Estimates for ideal, clean interfaces

Calculations on a film of Pm3̄m NbRh₃(111) on Pm3̄m TbHg(110) with ML-predicted r²SCAN+rVV10 yield an ideal work of separation of 3.25 J m⁻².
Calculations on a film of Pm3̄m SrHg(111) on Pm3̄m TbZn(111) with ML-predicted r²SCAN+rVV10 yield an ideal work of separation of 1.88 J m⁻².